Crystal, Space group, Functional, vl [km/s]
SrNiCo2F8, P-1, ML-r2SCAN+U, 4.80
ThPtCuSn2, "P4/nmm, tetragonal", ML-r2SCAN, 3.83
Ca3ZnAs4, "Immm, orthorhombic", ML-r2SCAN+rVV10, 4.81
CeGe3Pd3Pt2, "P3m1, trigonal", ML-r2SCAN, 4.08
BaCaY2Se4, "P2/m, monoclinic", ML-r2SCAN+rVV10, 4.70
Ca6Ta6In9Ga13Fe, "F-43m, cubic", ML-r2SCAN, 4.35
Ba2ZnMg7, P4mm, ML-r2SCAN, 3.99
Sc2CoMnO6, "C222, orthorhombic", ML-r2SCAN+U, 7.86
Tl3Ca4O9, "C2/m, monoclinic", ML-r2SCAN, 5.20
ZrNiB2, "Cmcm, orthorhombic", ML-r2SCAN, 8.24
HfRuRhSb, F-43m, ML-r2SCAN, 4.57
CaY2Ag3Mg3, Amm2, ML-r2SCAN, 4.03
Gd7YO16, "P2_1, monoclinic", ML-r2SCAN, 5.48
SrGe3Se4, "P1, triclinic", ML-r2SCAN+rVV10, 3.31
Zr2CGa2, "R-3m, rhombohedral", ML-r2SCAN+rVV10, 5.59
Bi2PtS, "Cmcm, orthorhombic", ML-r2SCAN, 3.01
Ni2Sc9Te6, "P-62m, hexagonal", ML-r2SCAN, 4.65
Sc10AlSn, P-62m, ML-r2SCAN, 5.66
ordered LaGa1.5Al0.5, "P-6m2, hexagonal", ML-r2SCAN, 4.92
Nb6ZnAu, "Pm-3, cubic", ML-r2SCAN, 5.21
Sc2HfMnN4, "P2/m, monoclinic", ML-r2SCAN, 7.73
Zn2Co3Si, "R-3m, rhombohedral", ML-r2SCAN, 5.95
La5Zn2Au5, "C2/m, monoclinic", ML-r2SCAN, 3.03
Mg6Ni2Sn, Immm, ML-r2SCAN, 4.96
NaTh4CuS6, "P1, triclinic", ML-r2SCAN, 4.22
SrTi2Ga4, "I4/mmm, tetragonal", ML-r2SCAN, 4.98
Mg6Ge2Si, "P-62m, hexagonal", ML-r2SCAN, 6.35
ScZr3, Imm2, ML-r2SCAN, 5.13
K2Y4Cu4Se9, "C2/m, monoclinic", ML-r2SCAN+rVV10, 4.22
Al2FeGaO6, "P1, triclinic", ML-r2SCAN+U, 8.78
Y3Al2Pd3In, "Amm2, orthorhombic", ML-r2SCAN, 4.56
SrPd6In4, "P-6m2, hexagonal", ML-r2SCAN, 3.92